Properties predicted by machine learning (not simulated directly)

Formula; Symmetry; Case; Method; Remark; Result
Zn7Be8ReS16; R3; substitutional Ti impurity at the Re site; ML-HSE; further charges may be stable; (0/−) acceptor level above the valence band 1.26 eV
Be4NbVN6; P1; -; ML-r²SCAN; -; bulk modulus B 198 GPa
1L-SnO in contact with Ti3C2Cl2; -; -; ML-r²SCAN+rVV10; -; rigid work of separation 0.19 J/m2
ScPt4HgCd(010); Cmmm; -; ML-DFT-LDA; -; work function 4.71 eV
Mg2CaCdS4; I-42m; Cd–Ca exchange defect, charge: 0; ML-r²SCAN; -; energy cost of swapping two nearby atoms 0.04 eV
potassium magnesium trifluoride; Pnma; -; ML-r²SCAN+rVV10; -; ΔEf -3.62 eV per atom
Ba2BiNbO6; C2/m; -; ML-r²SCAN; -; hole effective mass 0.47 m_e
RhPb on CdSe(0001); -; -; ML-r²SCAN; -; interface energy per unit area 0.34 J/m2
amorphous hafnium oxide with a Pd3Co overlayer; -; -; ML-r²SCAN; "a learned potential made the glass; this method failed a lab check"; eWF 4.79 eV
indium(001) grown on monoclinic alumina(100); -; -; ML-r²SCAN+rVV10; this method failed a lab check; interfacial work of separation 0.37 J/m2
NaBaP; P-6m2; substitutional Pb impurity at the P site; ML-r²SCAN+rVV10 with HSE06 band edges; further charges may be stable; (+/0) donor level above the valence band 0.31 eV
titanium aluminide (110)/lead zirconate (100); -; -; ML-r²SCAN+rVV10 with HSE06 band edges; this method failed a lab check; n-type Schottky barrier 1.63 eV